Estimated by a model fitted to DFT

According to ML-estimated r²SCAN+rVV10, P63/m Nb3S4(11-20) on Pnnm CaBr2(010) (remark: this method failed a lab check: work of separation) has a work of separation of 0.58 J/m². According to ML-estimated r²SCAN+rVV10, Be(0001) on ScB2(10−11) (aluminium diboride structure) (remark: this method has passed no lab check, and failed one on pairs that react) has a work of separation of 2.62 J/m². At the ML-estimated r²SCAN+rVV10 level, NiSb2 (010) on top of AgGaS2 (110) (remark: this method failed a lab check: work of separation) shows a work of separation of 0.7 J/m². According to ML-estimated r²SCAN+rVV10, InGaAs2 (112) [zincblende (110)] on top of monoclinic Al2O3 (100) has a work of separation of 0.32 J/m².